Neural-network predictions for possibly hypothetical materials (not first-principles results).

Calculations on Nb3Ga/zinc oxide (0001) with ML-r2SCAN meta-GGA yield an interface energy of -1.49 J/m^2.

With ML-HSE06 hybrid DFT, we obtain for Li4Pu2CdRh4S13 (I-4) an estimated band-gap energy of 1.41 eV.

Calculations on CaInF3 (Pm-3m) with ML-r2SCAN meta-GGA yield a CBM effective mass of 0.49 m0.

With ML-r2SCAN meta-GGA, we obtain for Ca3Zn9Ge2 (Immm) a formation energy from the elements of -0.30 eV/atom.